Compound & Space group & Case & Functional & Remark & Result \\
\hline
RaAg$_{2}$GeS$_{4}$ & I222 & at 300 K & ML-r2SCAN+rVV10 & - & isotopically pure lattice thermal conductivity 0.89 W/m·K \\
Li$_{2}$SiO$_{3}$ (lithium metasilicate) & C2/m & V$_\text{O}^{0}$, O-rich & ML-r²SCAN & - & E$_{f}$ 6.97 eV \\
Sr3Al3ReSi3Mo5Au6 & Pmmn & - & ML-r²SCAN & - & estimated bandgap 0.00 eV \\
monolayer GaTe on VTe2 & - & - & ML-r2SCAN+rVV10 with HSE06 band edges & this method failed a lab check & Schottky barrier height for electrons 1.21 eV \\
(100) Dy$_{2}$SSe$_{2}$ surface & Pnma & - & ML-r2SCAN+rVV10 & 4f levels left out & VBM depth below vacuum 5.93 eV \\
amorphous In69Zn26Zr5 oxide & - & - & ML-r²SCAN & a learned potential made the glass & ε$_{s}$ 16.1 \\
CuRb₂KS₄ & Cmcm, orthorhombic & (001) face, from the bulk band edges & ML-r²SCAN & - & VBM depth below vacuum 3.19 eV \\
(11$\bar{2}$0) Li$_{12}$Al$_{3}$Si$_{4}$ surface & P$\bar{6}$2c & - & ML-r²SCAN & - & electron work function 3.00 eV \\